Machine-learning estimates for known or invented materials

Task: estimate the ML-r2SCAN result for the (01-11) surface of CeCs3F9Rb2 (P-3m1, No. 164).
Answer: surface energy 0.21 J/m²